Approximate values from a learned model (not calculations):

Compound, Symmetry, System, Theory, Remark, Result
Ge₂V₂As₄S₁₃(100) surface, "Pba2, #32", -, ML-r²SCAN, -, ionization energy 5.57 eV
amorphous lanthanum strontium oxide (La₀.₅₉Sr₀.₄₁O₁.₂₉₅), -, -, ML-r2SCAN+rVV10, a learned potential made the glass, mass per unit volume 5.41 g cm⁻³
amorphous germanium boron titanium zirconium oxide (Ge₀.₄₄B₀.₂₈Ti₀.₂Zr₀.₀₈O₁.₈₆), -, -, ML-r2SCAN+rVV10, a learned potential made the glass, mass per unit volume 3.43 g cm⁻³
AlN (0001) covered by MgY, -, -, ML-r2SCAN with HSE06 band edges, this method failed a lab check, Schottky barrier height for electrons 2.52 eV
Sr2RaP2, Ibam, P vacancy, ML-DD-RSH-CAM, further charges may be stable, (+1/0) defect level above the top of the valence band 1.64 eV
BaHf₄(PO₄)₆, "R3̄, #148", -, ML-r²SCAN, -, electronic dielectric constant 2.85
AuInIr₂(121) surface, "P4₂/m, #84", -, ML-r²SCAN, -, surface formation energy 1.34 J m⁻²
CoRh₅Ir₂(102) surface, "I4/mmm, #139", -, ML-r²SCAN, -, WF 4.84 eV
Cs3As6P, P41, "neutral Cs vacancy, Cs-rich", ML-r2SCAN+rVV10, -, formation energy E_f 3.00 eV
KNaSr₃B₂O₇, "P1̄, #2", -, ML-r²SCAN, -, valence-band hole effective mass 6.0 m_0
a-Si₃₄.₉B₃O₃₇.₂N₂₄.₈, -, -, ML-r2SCAN+rVV10, a learned potential made the glass, mass per unit volume 2.55 g cm⁻³
Re₈RuOs(001) surface, "Amm2, #38", -, ML-r²SCAN, -, meta-GGA (r2SCAN) adsorption energy for *H -0.76 eV